Estimates only: a machine-learned model predicted what each named method would give, and no value below is a calculation or measurement. Some random noise has been added.

Within the ML-r2SCAN+rVV10 approximation, the relaxed work of separation (impurity left on the energetically preferred surface) for Al(001) bonded to orthorhombic perovskite-type LaScO3(100) with 3.3e14 Cl atoms per square centimetre in between (remark: this method failed a lab check: a work of adhesion's change between two substrates) takes the value about 1.6 J/m2.
The relaxed work of separation for Rh(111) on olivine-type BeAl2O4(100) with H at 10.4 atoms per nm² trapped beneath the film (remark: not checked against measurements), according to ML-r2SCAN, is 0.8 J/m2.
ML-r2SCAN+rVV10 predicts the work of adhesion (energy per area to part the interface into relaxed surfaces, leaving the impurity where the energy is lower) for Ta(110) on scheelite-type LiYF4(101) with C impurities at 1.1e15 cm⁻² trapped beneath the film (remark: this method failed a lab check: a work of adhesion's change between two substrates) to be about 0.8 J/m2.
The ML-r2SCAN value of the relaxed interfacial work of separation for Sb(0001) deposited over N at a coverage of 1.57 ML on Mo-ended SrMoO3(001) (cubic perovskite structure) (remark: not checked against measurements) is 0.0 J/m².
[ML-r2SCAN] The relaxed work of separation (cost per unit area of detaching the film, with the impurity on the more favourable face) for an overlayer of Pt3Sn(111) on S-ended 211 MAX-type Ti2SC(0001) with 1.1e15 Cl atoms per square centimetre at the buried interface (remark: not checked against measurements) is 0.2 J/m2.
As for rock salt-type TiN(110) coated with Nb(110), with 9.1 atoms of P per square nanometre at the boundary (remark: this method has passed no lab check, and failed one on pairs that react), the relaxed film-substrate work of separation with ML-r2SCAN+rVV10 comes out at about 1.97 J/m2.
The ML-r2SCAN+rVV10 value of the relaxed separation work for Ag(001)/baddeleyite-type ZrO2(-111) with 5.6e14 Mg atoms per square centimetre between film and substrate (remark: this method failed a lab check: a work of adhesion's change between two substrates) is 1.1 J/m².
The predicted relaxed work of separation (impurity left on the energetically preferred surface) for the Al3Sc(111)/rock salt-type TaN(001) junction incorporating 3.5 atoms/nm² of H (remark: this method has passed no lab check, and failed one on pairs that react), using ML-r2SCAN+rVV10, is 1.91 J/m2.
We consider rock salt-type TiN(001) covered first with 8.4e14 Zr atoms per square centimetre and then with W(110) (remark: this method has passed no lab check, and failed one on pairs that react), for which the ML-r2SCAN+rVV10 relaxed work of separation (cost per unit area of detaching the film, with the impurity on the more favourable face) is 2.9 J/m2.
For the Rh(001)/delafossite-type PtCoO2(01-12) boundary decorated with 5.8 atoms/nm² of C (remark: not checked against measurements), the ML-r2SCAN work of separation after relaxation is 1.2 J/m2.
Note on the interface between TiAl(101) and NiSi2(111) (fluorite structure) containing 7.0e14 S atoms per square centimetre (remark: not checked against measurements): impurity-modified work of separation with ML-r2SCAN is 0.4 J/m2.
Our ML-r2SCAN+rVV10 estimate of the work of separation after relaxation for SiC(110) (zinc blende structure) covered first with Cl at a dose of 2.8e14 cm^-2 and then with TiN(001) (remark: this method failed its lab check) is 0.78 J/m2.
